To the reader: each result here is what a machine-learned model estimates the named functional would give, not a calculation or measurement. Some random noise has been added.

Result for an interface between Hf2Ni (relaxed from COD 1524523) and Si(001) containing the Cr interstitial (remark: an idealized interface), ML-estimated r2SCAN level, best-site segregation energy: -2.5 eV.
If ML-estimated r2SCAN is used for substitutional Al on the Si site located at the Si(111)/Ga boundary (remark: an idealized interface), the resulting segregation energy (dopant energy at the best interface site minus that inside the semiconductor) is -0.39 eV.
Based on ML-estimated r2SCAN, the interfacial dopant segregation energy for an interface between PtSn4 and Si(110) containing a single Mn interstitial (remark: an idealized interface) is estimated at -0.8 eV.
If you need the bulk-to-interface segregation energy for a single H interstitial sitting between the Nb film and the Si(001) surface (remark: an idealized interface), ML-estimated r2SCAN gives -1.3 eV.
With the ML-estimated r2SCAN functional, the dopant segregation energy (best interface site relative to the semiconductor interior, negative if the interface is preferred) for a single Be atom replacing Si at the interface of Pt2Si on SiGe(001) (remark: an idealized interface) works out to about -0.8 eV.
The predicted segregation energy (negative when the best interface site is more stable than a site inside the semiconductor) for the La3In/Si(001) heterointerface hosting Zr at an interstitial site (remark: an idealized interface), using ML-estimated r2SCAN, is about -1.85 eV.
Entry for Te at a site normally held by Si placed at the ScGa2 (relaxed from COD 1523235)-on-Si(001) interface (remark: an idealized interface): ML-estimated r2SCAN segregation energy = -1.42 eV.
ML-estimated r2SCAN best-site segregation energy for an interface between ScGe and SiGe(001) containing an extra Hf atom between lattice sites (remark: an idealized interface): -1.64 eV.
With ML-estimated r2SCAN, the segregation energy for interstitial Mo at the YZn3/Si(110) interface (remark: an idealized interface) is -2.0 eV.
The bulk-to-interface transfer energy (dopant energy at the best interface site minus that in the semiconductor) obtained with ML-estimated r2SCAN for the Te-on-Si substitution at an interface site in the PtGe/Si(111) stack (remark: an idealized interface) is -0.96 eV.
The segregation energy obtained with ML-estimated r2SCAN for an interface between Nb3Ge and Si(111) containing one C atom in an interstitial position (remark: an idealized interface) is -3.4 eV.
